ML estimates for possibly hypothetical materials:

We ran ML-r2SCAN shifted to the HSE06 gap on Ag<sub>2</sub>Ba<sub>2</sub>F<sub>2</sub>SeTe in P4mm and found that its refractive index n<sub>c</sub> at 589 nm is 2.50.
We ran ML-r2SCAN shifted to the HSE06 gap on NiO<sub>5</sub>Zn<sub>4</sub> in P3m1 and found that its refractive index n<sub>c</sub> at 589 nm is 2.13.